# A fitted model's guesses for possibly hypothetical materials (not calculations)

Q: What does ML-r2SCAN+rVV10 shifted to the HSE06 gap give for CsBiMgCl6 (P312)?
A: The Δn at 589 nm is 0.027.

Q: What does ML-r2SCAN+U+rVV10 shifted to the HSE06 gap give for Cu7Sb10O18Cl8 (P-1)?
A: The Δn at 589 nm is 0.178.

Q: What does ML-r2SCAN+rVV10 shifted to the HSE06 gap give for C11H12O4 (Cc)?
A: The Δn at 589 nm is 0.244.

Task: estimate the ML-r2SCAN+rVV10 shifted to the HSE06 gap result for (NH4)2PdF6 (P21/c).
Answer: Δn at 589 nm 0.035

Task: estimate the ML-r2SCAN shifted to the HSE06 gap result for Sr3In6CuAg3Se14 (P-1).
Answer: Δn at 589 nm 0.212

Task: estimate the ML-r2SCAN shifted to the HSE06 gap result for KTbW2O8 (Pbcn).
Answer: Δn at 589 nm 0.038

Q: What does ML-r2SCAN+U shifted to the HSE06 gap give for NiIn2SnO6 (R3)?
A: The Δn at 589 nm is 0.042.

Task: estimate the ML-r2SCAN+rVV10 shifted to the HSE06 gap result for MgBeTe2 (Pmc21).
Answer: Δn at 589 nm 0.041